# Predictions of a model fitted to DFT (not simulated directly)

Task: estimate the ML-r2SCAN+rVV10 result for amorphous Pb93Ga7 oxide (remark: a learned potential made the glass).
Answer: formation energy -1.27 eV/atom

Q: What does ML-r2SCAN give for NiGe2O5 in C2/c?
A: The electron effective mass is 0.33 m_e.

Task: estimate the ML-r2SCAN result for CoAlO3 (cobalt aluminum oxide) in Pna2_1 (remark: without LO-TO splitting).
Answer: highest zone-center phonon 819 cm-1

Q: What does ML-r2SCAN give for In2Sb2O5 in P21/c (remark: without LO-TO splitting)?
A: The highest zone-center phonon is 669 cm-1.

Q: What does ML-r2SCAN+U and HSE06 give for YMnInO5 (yttrium manganese indium oxide) in C2/m?
A: The static dielectric constant is 16.1.

Task: estimate the ML model of a learned potential result for amorphous Ta63Sc20Ge17 oxide.
Answer: density 5.84 g/cm³

Q: What does ML-r2SCAN, quasi-harmonic to first order give for YAl2 intermetallic in Imma?
A: The mean linear thermal expansion at 300 K by r2SCAN is 10.9 10⁻⁶/K.

Q: What does ML-r2SCAN+rVV10 give for SnC6N4H8F6 in Cmmm?
A: The hole mass is 2.03 m_e.

Q: What does ML-r2SCAN give for amorphous SiO2/HfO2 with an oxide layer of 50% Ga and 50% La, at 10.9×10¹⁴ cations/cm² (remark: a learned potential made the glass; this method failed a lab check; the HfO2 is largely crystalline)?
A: The threshold shift is -0.357 V.

Q: What does ML-r2SCAN give for Y22Cr5Fe7Ir14Rh7 in Cm?
A: The predicted band gap is 0.00 eV.

Q: What does ML-r2SCAN with HSE06 band edges give for Ni2P on CdTe(110) (remark: this method failed a lab check)?
A: The electron barrier is 0.21 eV.

Q: What does ML-r2SCAN give for Ba5Na2Sr5Pd6 intermetallic in P3_121?
A: The bulk modulus is 21.9 GPa.